According to ML-r2SCAN+rVV10 with HSE06 band edges, tetragonal Mo$_5$Si$_3$(110) deposited on orthorhombic CaH$_2$(100) (remark: this method failed a lab check) has a p-type Schottky barrier height of 2.83 eV.